Estimates from a network trained on simulations for possibly hypothetical materials

ML-DFT-HSE06 gives Sm<sub>10</sub>S<sub>19</sub> [P4<sub>2</sub>/n] an optical permittivity ε<sub>opt</sub> of 7.70.

ML-DFT-HSE06 gives monoclinic CuO7SbTe2 [#14] an optical permittivity ε<sub>opt</sub> of 4.15.

ML-DFT-r2SCAN predicts that MgCH<sub>2</sub> [I-42d] has an optical permittivity ε<sub>opt</sub> of 3.21.

ML-DFT-r2SCAN gives KCuP<sub>2</sub>Se<sub>5</sub> [P2<sub>1</sub>/c] an optical permittivity ε<sub>opt</sub> of 6.23.

ML-DFT-r2SCAN gives CaLa<sub>6</sub>CeO<sub>12</sub> [P1] an optical permittivity ε<sub>opt</sub> of 4.14.

ML-DFT-HSE06 predicts that SrVO<sub>3</sub>Cl [Pnma] has an optical permittivity ε<sub>opt</sub> of 3.63.

ML-DFT-r2SCAN gives RbYO2 [R-3m] an optical permittivity ε<sub>opt</sub> of 3.44.

ML-DFT-HSE06 gives Sr<sub>3</sub>P<sub>2</sub>H<sub>4</sub> [I2<sub>1</sub>3] an optical permittivity ε<sub>opt</sub> of 5.11.

ML-DFT-r2SCAN predicts that Mg<sub>2</sub>(SO<sub>4</sub>)S [P2/c] has an optical permittivity ε<sub>opt</sub> of 3.11.

ML-DFT-HSE06 predicts that TlAsS<sub>2</sub> [Cc] has an optical permittivity ε<sub>opt</sub> of 7.13.

ML-DFT-HSE06 gives LaTiSbO6 [Pna21] an optical permittivity ε<sub>opt</sub> of 4.36.

ML-r²SCAN and r²SCAN+rVV10 predicts that SbO2 [C2/m] has an optical permittivity ε<sub>opt</sub> of 4.91.

ML-DFT-HSE06 gives RbCu<sub>2</sub>ICl<sub>2</sub> [P2<sub>1</sub>/m] an optical permittivity ε<sub>opt</sub> of 3.33.

ML-r²SCAN+U and HSE06 gives La2NiO4 [I4/mmm] an optical permittivity ε<sub>opt</sub> of 4.69.

ML-r²SCAN+U and HSE06 gives ScCrTeMoF<sub>14</sub> [P2<sub>1</sub>/m] an optical permittivity ε<sub>opt</sub> of 2.52.

ML-DFT-HSE06 predicts that Na<sub>4</sub>Sc<sub>4</sub>SbP<sub>3</sub>O<sub>16</sub>F<sub>4</sub> [P1] has an optical permittivity ε<sub>opt</sub> of 2.68.